Estimates, from a fitted model

# ML-estimated linear thermal expansivity [10⁻⁶/K]
Nb0.95N0.05C0.87: 7.5
Rb3Ge2Br11: 39.0
Mn<sub>0.6</sub>As<sub>0.4</sub>O<sub>2</sub>: 8.0
Ag1 Ge1 Nd1: 13.6
Bi1 Fe3 O6: 9.6
Cl2 Mo2 O23 Zn12: 14.8
Cu4 V1: 14.2
PbMg<sub>0.67</sub>Nb<sub>0.33</sub>O<sub>3</sub>: 10.4
Ca1 Co1 O4 Si1: 10.4
TmInO3: 8.0
B4 Pd1 S7: 11.6
Te2 Y1: 14.6
tetragonal neodymium digermanate (Nd<sub>2</sub>Ge<sub>2</sub>O<sub>7</sub>) [P4<sub>1</sub>]: 9.3
Ag1 Ba1 F1 S1: 17.6
CsAlGeO4: 11.3
Ca1 O3: 20.4
Na0.3K0.7InSi2O6: 8.7
Ge1 Ni2 Pr2: 13.2
B1 S1 Sn2: 11.5
Cu0.22Bi2Se2.1S0.9: 14.6
KIn(SiO3)2: 8.7
Fe0.6Co1.4N0.658O0.262: 11.0
T2-Nb<sub>5</sub>B<sub>2</sub>Si: 7.6
Bi4 Na2 O9 Ti1: 14.3
CaLiAl0.97V0.03F6: 13.0
Ti<sub>0.9</sub>Hf<sub>0.1</sub>C: 8.1
AuIn4: 22.5
hexagonal Ti<sub>3</sub>Si<sub>0.51</sub>Ge<sub>0.49</sub>C<sub>2</sub> [P6<sub>3</sub>/mmc]: 9.3
Al2 Mo1 Se6: 13.5
Al2 O8 Sr1 Ti2: 4.3
monoclinic La7 O3 [C2/m]: 11.8
Br19 Gd3 Na10: 31.6